Calculated results with some random noise added

Task: estimate the approximate r²SCAN result for gallium-vacancy-assisted migration of gallium-site magnesium in wurtzite GaN (q=-4) (remark: The guest and the vacancy have formal charges of one sign, so they may repel, and be kept together only by the definition).
Answer: E_mig within the (0 0 1) plane 2.48 eV

Task: estimate the approximate r²SCAN result for oxygen-vacancy-assisted migration of oxygen-site fluorine in rutile TiO2 (q=+3) (remark: The guest and the vacancy have formal charges of one sign, so they may repel, and be kept together only by the definition).
Answer: 3D migration barrier 1.33 eV

Task: estimate the approximate r²SCAN result for calcium-vacancy-assisted migration of calcium-site lithium in fluorite-type CaF2 (q=-3) (remark: The guest and the vacancy have formal charges of one sign, so they may repel, and be kept together only by the definition).
Answer: 3D migration barrier 1.77 eV

Task: estimate the approximate HSE result for boron interstitial migration in 4H-SiC (q=+3).
Answer: E_mig within the (0 0 1) plane 1.38 eV

Q: What does approximate r²SCAN give for Zn migration by the interstitial mechanism in SiGe (space group F-43m) (ordered zinc-blende, charge +2)?
A: The 3D migration barrier is 0.25 eV.